# Learned estimates of DFT results for real and hypothetical materials (not first-principles results)

amorphous Cu79W21
functional: ML-r2SCAN
remark: a learned potential made the glass
ΔEf: 0.28 eV per atom